Surrogate-model predictions

We ran ML-predicted r2SCAN+rVV10 on bcc W(111) covered by V(110) and found that its ideal work of separation (W$_{sep}$) is 5.37 J m⁻². When the interface between La(001) and C(111) (diamond type) is calculated with ML-predicted r2SCAN+rVV10 (remark: this method failed its lab check), the separation work is 1.73 J m⁻².